Estimated by a model fitted to DFT

## monoclinic HfO2, single Ni interstitial in the first coordination shell of the Sc_Hf substitutional defect
estimated HSE06 results
remark: shallow levels aren't counted
transition level for +2/+1 relative to the VBM: 1.37 eV

## 3C-SiC (space group F-43m), complex of W on the Si site and an O_i interstitial
estimated HSE06 results
charge-conserving binding energy for W_Si(+1) + O_i(0) → W_Si–O_i(+1): 0.57 eV

## HfZrO4 (space group Pc), Al_Hf substitutional defect directly beside the Zr monovacancy, an ordered alloy
ML-predicted HSE06 results
remark: shallow levels aren't counted
0/-1 charge-state transition energy above the VBM: 1.21 eV

## silicon, H_i-Na_i pair
surrogate HSE06 results
association energy for H_i(+1) + Na_i(+1) → H_i–Na_i(+2): -0.32 eV

## rhombohedral LiTaO3, Au atom at an interstitial site [+2]
ML-estimated HSE06 results
migration barrier: 1.48 eV

## InGaZnO4 (space group P2/m), nearest-neighbor pair of an extra, interstitial hydrogen atom and yttrium on the indium site, an ordered alloy
surrogate HSE06 results
binding energy for E_F pinned at mid-gap: 0.17 eV

## wurtzite ZnO (space group P63mc), C_i-Zn_i complex
estimated HSE06 results
remark: shallow levels aren't counted
transition level above valence band (+3/+2): 0.39 eV

## Ga2O3 (space group C2/m), He atom at an interstitial site with charge +2, β-phase
ML-HSE06 results
long-range migration barrier: 0.96 eV

## α-quartz SiO2, Sc replacing a Si atom beside Al at a Si site
ML-estimated HSE06 results
fixed-charge binding energy (q = +1): 0.95 eV

## zircon (ZrSiO4), Ge atom occupying a Si site next to La on the Zr site
ML-estimated HSE06 results
binding energy with pair and constituents neutral: 0.1 eV

## Al2O3 (space group R-3c), Lu_Al bound to a nearest-neighbour Al vacancy, q = -3, corundum
ML-predicted r2SCAN results
migration energy: 2.56 eV

## bixbyite In2O3 (space group Ia-3), Be on In's site next to Sc on In's site
ML-HSE06 results
remark: shallow levels aren't counted
+2/+1 ionization level above the VBM: 0.46 eV

## germanium-I, vanadium interstitial defect paired with a substitutional Al impurity
surrogate hybrid DFT (HSE06) results
complex binding energy (energy cost of separating the pair) for ($\mathrm{Al_{Ge}}$-$\mathrm{vanadium_{i}}$)$^{0}$ from $\mathrm{Al_{Ge}}^{-}$ + $\mathrm{vanadium_{i}}^{+}$: 0.6 eV

## cubic BAs (space group F-43m), empty B lattice site paired with the Zn_B substitutional defect at nearest-neighbour distance
ML-HSE06 results
remark: shallow levels aren't counted
-1/-2 ionization level above the VBM: 1.07 eV

## monoclinic ZrO2 (space group P21/c), In on Zr's site next to interstitial K
estimated HSE06 results
binding energy at E_F = the host's own trapped hole's level: 0.07 eV

## bulk 2H-MoS2, F_S substitution next to interstitial cobalt
ML-estimated HSE06 results
remark: shallow levels aren't counted
transition level above valence band (+2/+1): 0.1 eV